Rough figures, taken from calculations and perturbed at random.

Modelling Fd-3m MgAl2O4(110) on F-43m InP(110) with approximate r2SCAN+rVV10 with HSE06 band edges, one finds that the VBM of the film relative to the substrate is -3.50 eV.
The table lists the approximate HSE06 hybrid DFT (1-/2-) defect level above the top of the valence band for a tellurium-vacancy complex in Si-I as about 0.77 eV.
[approximate HSE06 + SOC] The CBM of the second layer relative to the first layer for the HgxMg1−xTe (x = 0.3125)/CdxMg1−xTe (x = 0.8125) interface, pseudomorphic on CdTe(001) is 0.2 eV.
This section concerns vacancy-mediated germanium diffusion on the nickel sublattice in fcc Ni, whose E_bind of the vacancy-impurity complex (attractive if > 0) in approximate r2SCAN meta-GGA is about 0.26 eV.
Property: impurity segregation energy (interface minus bulk Si0.5Ge0.5); system: interstitial O at the Si0.5Ge0.5/Si(111) interface (1.95×10¹⁴ atoms/cm²) (remark: the alloy is an ordered stand-in); approximate HSE06 hybrid DFT value: about -0.03 eV.
The metastable (2+/1+) defect level above the top of the valence band obtained with approximate PBE0 for a complex of oxygen-site carbon and zirconium-site strontium in baddeleyite (ZrO2) is 3.97 eV.
For a complex of hafnium-site titanium and a native oxygen interstitial in monoclinic HfO2, the (0/2-) defect level below the bottom of the conduction band at the approximate HSE06 hybrid DFT level of theory is about 3.22 eV.
